| Formula | Symmetry | Functional | Effective mass of a hole (m*h) [mₑ] |
|---|---|---|---|
| NaAg7Sn4As8O32 | P-3 | ML-r2SCAN | 13.4 |
| Zr(SeO3)2 | C2 | ML-r2SCAN | 2.85 |
| Rb2WF7 | C2/c | ML-r2SCAN+U | 32 |
| Li6GeWS8 | P6_3mc | ML-r2SCAN | 2.83 |
| WO2(SeO3) | Cc | ML-r2SCAN | 2.13 |
| SnSeTe | R3 | ML-r2SCAN+rVV10 | 1.24 |
| Na2Ga2SSe3 | C2 | ML-r2SCAN+rVV10 | 0.75 |
| Hf2CoRhSb2 | I-42d | ML-r2SCAN | 0.93 |
| Ni3Ge3V2O12 | I212121 | ML-r2SCAN+U | 16.3 |
| Na4Se3S | P3m1 | ML-r2SCAN | 1.82 |
| Ba2Si8P9Ru2Au | P-1 | ML-r2SCAN+rVV10 | 0.84 |
| MnSn2O3 | Pnma | ML-r2SCAN+rVV10 | 1.13 |
| Cs2RbNbTe4 | I-42m | ML-r2SCAN+rVV10 | 1.09 |
| Li4PbSe4 | Cmcm | ML-r2SCAN | 1.05 |
| Sb8Se3S9 | P6_3mc | ML-r2SCAN+rVV10 | 1.30 |
| Sr3CdNb2O9 | C2 | ML-r2SCAN | 2.08 |
| K2SrSnTe4 | P2_12_12 | ML-r2SCAN+rVV10 | 0.89 |
| Mg2Ga3NiBi3O12 | P2_12_12_1 | ML-r2SCAN+U | 5.9 |
| Cd2Ru3O8 | C2/m | ML-r2SCAN | 3.9 |
| TiV4O5 | I4/m | ML-r2SCAN | 4.8 |
| Tl3SmCl6 | R3 | ML-r2SCAN+rVV10 | 1.81 |
| SrInBTe4 | P4/nbm | ML-r2SCAN+rVV10 | 0.62 |
| Ba3O(CO4) | I4/mcm | ML-r2SCAN | 1.49 |
| zircon-type PbThV2O8 | I-4m2 | ML-r2SCAN | 1.47 |
| Ge13H14OS | P-1 | ML-r2SCAN+rVV10 | 1.56 |
| O41H35FeNP2 | P1 | ML-r2SCAN+rVV10 | 30.7 |
| Cs2Y2Ge2Se3S3 | P2_1/m | ML-r2SCAN+rVV10 | 0.88 |
| Rb2NaCrCl6 | Fm-3m | ML-r2SCAN+U+rVV10 | 2.77 |
| KPd2F5 | Imma | ML-r2SCAN | 1.25 |
| La2Mn2S5 | Ima2 | ML-r2SCAN+rVV10 | 1.18 |
| Ba2BN2Br | I4132 | ML-r2SCAN | 6.8 |
| KSr2ScSi2Cl4F12 | Cmcm | ML-r2SCAN | 5.3 |